Properties predicted by machine learning for known or invented materials (not first-principles results).

ML-r²SCAN run on monoclinic BaNb₂SnGeO₁₀ in P2₁, #4 (remark: without LO-TO splitting) finished: top zone-centre optical mode = 888 cm⁻¹
ML-r²SCAN run on tetragonal YFe₁₁Si in P4/nmm, #129 (remark: without LO-TO splitting) finished: top zone-centre optical mode = 384 cm⁻¹
ML-r2SCAN+rVV10 run on orthorhombic NaYCl₄ in Pbcn, #60 (remark: without LO-TO splitting) finished: top zone-centre optical mode = 300 cm⁻¹
ML-r2SCAN+U run on rhombohedral Sn₃CrO₆ in R3, #146 (remark: without LO-TO splitting) finished: top zone-centre optical mode = 645 cm⁻¹